Neural-network predictions for materials that may not exist:

Calculations on UBrCl [P3m1, No. 156] with ML-r²SCAN+rVV10 yield a volume-normalized absorption cross section of a small nanosphere in water (400–700 nm) of 12.3 μm²/μm³. With ML-r²SCAN + spin-orbit coupling, we obtain for K3Li3Mn2Po5 [I4/mmm] a linear spin-splitting coefficient for holes of 0.0000 eV Å.